Estimated by a model fitted to DFT

| crystal | case | method | migration barrier [eV] |
|---|---|---|---|
| MoS2 | interstitially diffusing Te in the -2 charge state, bulk 2H | estimated HSE06 | 1.3 |